Estimates for ideal, clean interfaces

* tetragonal AgGaSe2(110)/cubic Li2S(111): estimated r²SCAN+rVV10 work of separation (WoS) 0.28 J/m2
* cubic LaRh2(100)/tetragonal AlInP2(112) [zincblende (110)]: estimated r²SCAN+rVV10 (remark: this method failed a lab check: work of separation) work of separation (WoS) 2.47 J/m2
* P63/mmc La(0001) on I4/mmm VNi3(101): estimated r²SCAN+rVV10 work of separation (WoS) 3.77 J/m2
* cubic ZrRh3(111)/cubic LaMg(100): estimated r²SCAN+rVV10 work of separation (WoS) 3.3 J/m2
* Fd-3m ZrW2(110) on Fddd BaAu2P4(001): estimated r²SCAN+rVV10 (remark: this method failed a lab check: work of separation) work of separation (WoS) 3.94 J/m2
* orthorhombic AuSn4(001)/TaN(11-20) [P-6m2]: estimated r²SCAN+rVV10 work of separation (WoS) 2.13 J/m2
* P63/mmc BN(0001) on P-3m1 La2O3(0001): estimated r²SCAN+rVV10 work of separation (WoS) 0.43 J/m2
* cubic LaP(100)/cubic CdSe(110): estimated r²SCAN+rVV10 work of separation (WoS) 0.84 J/m2
* zinc-blende ZnTe(100)/tetragonal PbClF(001): estimated r²SCAN+rVV10 work of separation (WoS) 0.23 J/m2
* P6/mmm LaZn5(10-10) on Fm-3m NbC(100): estimated r²SCAN+rVV10 work of separation (WoS) 1.78 J/m2
* Pbam Ru5Si3(010) on P42/mbc SeO2(100): estimated r²SCAN+rVV10 (remark: this method failed a lab check: work of separation) work of separation (WoS) 0.93 J/m2
* β-Ta2N(0001)/orthorhombic Sr2Ge(100): estimated r²SCAN+rVV10 (remark: this method failed a lab check: work of separation) work of separation (WoS) 1.59 J/m2
* Be(0001) on an O-terminated PtCoO2(01−11) (delafossite structure) substrate: estimated r²SCAN+rVV10 (remark: this method has passed no lab check, and failed one on pairs that react) interfacial cleavage energy 3.43 J/m2
* rhombohedral TlErS2(0001)/rhombohedral Fe2O3(0001): estimated r²SCAN+rVV10 work of separation (WoS) 0.44 J/m2
* Pm-3m ScAl3(111) on P63/mmc BN(0001): estimated r²SCAN+rVV10 (remark: this method failed a lab check: work of separation) work of separation (WoS) 0.34 J/m2
* Pm-3m Ba3SnO(110) on Immm Nb3B4(001): estimated r²SCAN+rVV10 work of separation (WoS) 1.42 J/m2
* hexagonal Ho(0001)/trigonal SrMg2Sb2(0001): estimated r²SCAN+rVV10 (remark: this method failed a lab check: work of separation) work of separation (WoS) 1.61 J/m2
* orthorhombic Cu3Sn(001)/tetragonal CoSn2(110): estimated r²SCAN+rVV10 work of separation (WoS) 2.01 J/m2
* Cmcm Pd3S(110) on Fm-3m BaF2(111): estimated r²SCAN+rVV10 (remark: this method failed a lab check: work of separation) work of separation (WoS) 0.46 J/m2
* hexagonal C(0001)/antiperovskite Ti3InN(111): estimated r²SCAN+rVV10 work of separation (WoS) 1.53 J/m2
* hexagonal WN(10-10)/anti-bixbyite Mg3P2(110): estimated r²SCAN+rVV10 (remark: this method failed a lab check: work of separation) work of separation (WoS) 1.13 J/m2
* rhombohedral Ni3S2(10-11)/tetragonal HfH2(101): estimated r²SCAN+rVV10 work of separation (WoS) 1.95 J/m2
* cubic NbN(100)/trigonal BaMg2P2(0001): estimated r²SCAN+rVV10 (remark: this method failed a lab check: work of separation) work of separation (WoS) 1.09 J/m2
* Fm-3m NbN(100) on P63/mmc TiSe(10-10): estimated r²SCAN+rVV10 work of separation (WoS) 0.96 J/m2
* P63/mmc Zr2N2S(0001) on Pbam Pb3O4(110): estimated r²SCAN+rVV10 work of separation (WoS) 0.77 J/m2
* Pm-3m Ti3AlN(100) on Fm-3m Ca(111): estimated r²SCAN+rVV10 work of separation (WoS) 1.57 J/m2
* Amm2 KNbO3(100) on I4/mcm RbN3(112): estimated r²SCAN+rVV10 work of separation (WoS) 0.49 J/m2
* P-3m1 TiSe2(0001) on R-3m Sb(0001): estimated r²SCAN+rVV10 work of separation (WoS) 0.36 J/m2
* anti-ThCr2Si2-type Gd2BiO2(103)/rhombohedral GeTe(11-20): estimated r²SCAN+rVV10 (remark: this method failed a lab check: work of separation) work of separation (WoS) 0.73 J/m2
* hexagonal WN(10-12)/orthorhombic LaYO3(100): estimated r²SCAN+rVV10 (remark: this method failed a lab check: work of separation) work of separation (WoS) 2.25 J/m2
* tetragonal Cr5B3(001)/trigonal SrSb2O6(10-12): estimated r²SCAN+rVV10 (remark: this method failed a lab check: work of separation) work of separation (WoS) 2.96 J/m2
* tetragonal Ta2Si(112)/trigonal GaPO4(0001): estimated r²SCAN+rVV10 (remark: this method failed a lab check: work of separation) work of separation (WoS) 3.25 J/m2